According to ML-r2SCAN+rVV10, the As(011̄2)/1L-BiOBr junction has a Wad (unrelaxed) of 0.3 J/m2. At the ML-r2SCAN level, the (10-12) surface of Ta4NbC5 (space group P-3m1) shows a surface energy of 2.0 J/m2.